The accepted ML-estimated band gap energy of Tm2SO6 is 7.56 electronvolts.

Assume the ML-estimated band gap energy of Ba2EuBr7 is 3.02 electronvolts.

Nominal ML-estimated direct band-gap energy of Mn9Te6Hg2Cl6Br4: 3.45 eV

Bear in mind that EuTaTiSe6 has an ML-estimated static dielectric constant of 36.